Machine-learning estimates, not calculations

We ran estimated r2SCAN+rVV10 on GdSb(100) [Fm$\bar{3}$m]/BaS(100) [Fm$\bar{3}$m] (remark: this method failed a lab check: work of separation) and found that its work of separation is 1.12 J/m². When HoTe(100) [Fm$\bar{3}$m]/LaOBr(001) [P4/nmm] is calculated with estimated r2SCAN+rVV10 (remark: this method failed a lab check: work of separation), the work of separation is 0.54 J/m². When Pnma Cr3C2(001) on I4/mcm Mo2B(001) is calculated with estimated r2SCAN+rVV10, the work of separation is 5.9 J/m². We ran estimated r2SCAN+rVV10 on the N-terminated Ta$_{2}$N(0001)/Pd(111) interface (remark: this method has passed no lab check, and failed one on pairs that react) and found that its work of separation is 2.51 J/m². When Ho(0001) [P6$_{3}$/mmc]/VIr$_{3}$(110) [Pm$\bar{3}$m] is calculated with estimated r2SCAN+rVV10, the work of separation is 4.96 J/m². When SrGeO$_{3}$(10$\bar{1}$) [C2/c]/SiO$_{2}$(110) [I$\bar{4}$2d] is calculated with estimated r2SCAN+rVV10, the work of separation is 1.85 J/m². We ran estimated r2SCAN+rVV10 on the V-terminated SrVO$_{3}$(001)/Hf(0001) interface (remark: this method has passed no lab check, and failed one on pairs that react) and found that its work of separation is 3.56 J/m². We ran estimated r2SCAN+rVV10 on Sn(100) [I4$_{1}$/amd]/RhSi(100) [P2$_{1}$3] and found that its work of separation is 1.54 J/m². We ran estimated r2SCAN+rVV10 on Pm-3n Nb3Te(111) on P63/mmc Ru(0001) and found that its work of separation is 4.52 J/m². When NaInSe$_{2}$(10$\bar{1}$4) [R$\bar{3}$m]/Nb$_{2}$Se$_{9}$(001) [P$\bar{1}$] is calculated with estimated r2SCAN+rVV10, the work of separation is 0.22 J/m². We ran estimated r2SCAN+rVV10 on P63/mmc Be(0001) on P63/mmc Tm(0001) and found that its work of separation is 3.2 J/m². When I41/a BaWO4(112) on P-4m2 Si3Ge(110) [diamond structure (100)] is calculated with estimated r2SCAN+rVV10, the work of separation is 0.97 J/m².